{"compound": "Sn", "space_group": "I41/amd", "system": "dilute V solute", "method": "ML-r²SCAN", "heat of solution from its element [eV]": 0.86}
{"compound": "fcc Rh", "system": "dilute solid solution of ruthenium", "method": "ML-r²SCAN", "heat of solution from its element [eV]": 0.11}
{"compound": "ZnS/In0.125Ga0.875P0.875Sb0.125 interface, coherently strained to (001)-oriented Si", "method": "ML-HSE06 with spin–orbit coupling", "remark": "this method failed a lab check", "hole barrier from the first layer into the second [eV]": -1.46}
{"compound": "CrK2RbO4", "space_group": "Fmm2", "method": "ML-r²SCAN+U", "formation energy [eV/atom]": -1.96}